ML-r²SCAN predicts that Al0.65Si0.35O0.786N0.593 glass (remark: a learned potential made the glass) has a static dielectric constant ε0 of 9.
ML-r²SCAN predicts that 96SrO-4GeO2 glass (mol%) (remark: a learned potential made the glass) has a static dielectric constant ε0 of 14.
ML-r²SCAN gives 93TiO2-7Al2O3 glass (mol%) (remark: a learned potential made the glass) a static dielectric constant ε0 of 28.
ML-r²SCAN gives amorphous Pt79Zr17Nb4 oxide (remark: a learned potential made the glass) a static dielectric constant ε0 of 15.
ML-r²SCAN gives 82.9P2O5-7.6Na2O-9.5ZrO2 glass (mol%) (remark: a learned potential made the glass) a static dielectric constant ε0 of 5.7.
ML-r²SCAN gives Ge19Sb7Se58La16 glass (remark: a learned potential made the glass) a static dielectric constant ε0 of 17.
ML-r²SCAN gives 40.5Al2O3-41.3MgO-18.3Lu2O3 glass (mol%) (remark: a learned potential made the glass) a static dielectric constant ε0 of 10.
ML-r²SCAN predicts that Sb38Pb13P49 glass (remark: a learned potential made the glass) has a static dielectric constant ε0 of 31.
ML-r²SCAN gives amorphous Ge79In10Mg6Zn5 oxide (remark: a learned potential made the glass) a static dielectric constant ε0 of 8.
ML-r²SCAN predicts that Hf9Bi46S45 glass (remark: a learned potential made the glass) has a static dielectric constant ε0 of 28.
ML-r²SCAN gives 57.3ZnO-17.8In2O3-9.6Ga2O3-15.3SnO2 glass (mol%) (remark: a learned potential made the glass) a static dielectric constant ε0 of 14.
ML-r²SCAN gives Te33S67 glass (remark: a learned potential made the glass) a static dielectric constant ε0 of 14.
ML-r²SCAN gives As13Se76Ge11 glass (remark: a learned potential made the glass) a static dielectric constant ε0 of 9.
ML-r²SCAN predicts that amorphous In68Sn20Zn12 oxide (remark: a learned potential made the glass) has a static dielectric constant ε0 of 16.
ML-r²SCAN predicts that amorphous Si45N41Ca14 oxynitride with 24% N (remark: a learned potential made the glass) has a static dielectric constant ε0 of 8.
ML-r²SCAN gives 29.9Y2O3-35.1HfO2-35.1ZrO2 glass (mol%) (remark: a learned potential made the glass) a static dielectric constant ε0 of 21.
ML-r²SCAN gives 78.8HfO2-21.2Ta2O5 glass (mol%) (remark: a learned potential made the glass) a static dielectric constant ε0 of 19.
ML-r²SCAN predicts that amorphous Fe37H26Si16Hf21 at 2.621 g/cm³ (remark: a learned potential made the glass) has a static dielectric constant ε0 of 16.
ML-r²SCAN gives Si0.94Ba0.06O1.094N0.564 glass (remark: a learned potential made the glass) a static dielectric constant ε0 of 6.1.
ML-r²SCAN predicts that amorphous H60N16Al24 at 2.031 g/cm³ (remark: a learned potential made the glass) has a static dielectric constant ε0 of 6.9.
ML-r²SCAN gives amorphous P oxynitride with 34% N (remark: a learned potential made the glass) a static dielectric constant ε0 of 5.7.
ML-r²SCAN predicts that Hf0.52Si0.48O1.797N0.135 glass (remark: a learned potential made the glass) has a static dielectric constant ε0 of 10.
ML-r²SCAN predicts that amorphous Hf93In7 oxide (remark: a learned potential made the glass) has a static dielectric constant ε0 of 19.
ML-r²SCAN predicts that Ge37As28S20Te15 glass (remark: a learned potential made the glass) has a static dielectric constant ε0 of 19.
ML-r²SCAN predicts that 62.3Al2O3-26.4Sc2O3-11.3HfO2 glass (mol%) (remark: a learned potential made the glass) has a static dielectric constant ε0 of 12.
ML-r²SCAN gives 75.2Al2O3-16.5ZrO2-8.3Nb2O5 glass (mol%) (remark: a learned potential made the glass) a static dielectric constant ε0 of 11.
ML-r²SCAN gives amorphous Ta77La9Si8Ti6 oxynitride with 17% N (remark: a learned potential made the glass) a static dielectric constant ε0 of 20.
ML-r²SCAN predicts that amorphous W85Mg15 oxynitride with 55% N (remark: a learned potential made the glass) has a static dielectric constant ε0 of 18.
ML-r²SCAN predicts that amorphous Sn48Zn47Zr5 oxide (remark: a learned potential made the glass) has a static dielectric constant ε0 of 15.
ML-r²SCAN gives Si0.58Ta0.34Sn0.08O1.296N0.582 glass (remark: a learned potential made the glass) a static dielectric constant ε0 of 10.
ML-r²SCAN predicts that 33.3Al2O3-41.3SiO2-25.3CaO glass (mol%) (remark: a learned potential made the glass) has a static dielectric constant ε0 of 8.
ML-r²SCAN predicts that As16Se38Te46 glass (remark: a learned potential made the glass) has a static dielectric constant ε0 of 23.